Machine-learning estimates, not calculations

Crystal & Space group & Case & Method & Remark & Result \\
\hline
HfZrO4 & Pc & Na on Hf's site next to P on Zr's site, an ordered alloy & surrogate DFT-HSE06 & shallow levels aren't counted & ε(4-/6-) − E$_{v}$ 5.41 eV \\
bixbyite diindium trioxide & - & pair made of a silicon-for-oxygen substitution and nitrogen in an interstitial position (Si$_{O}$–N$_{i}$) & ML-DFT-HSE06 & shallow levels aren't counted & ε(3+/1+) − E$_{v}$ 2.14 eV \\
hexagonal lanthanum sesquioxide & P-3m1, #164 & pair made of a lutetium-for-lanthanum substitution and carbon in an interstitial position (Lu$_{La}$–C$_{i}$) & ML-predicted DFT-HSE06 & shallow levels aren't counted & ε(4+/2+) − E$_{v}$ 2.9 eV \\
bixbyite scandium sesquioxide & - & pair made of a carbon-for-oxygen substitution and an iron-for-scandium substitution (C$_{O}$–Fe$_{Sc}$) & surrogate DFT-HSE06 & shallow levels aren't counted & ε(2-/3-) − E$_{v}$ 4.29 eV \\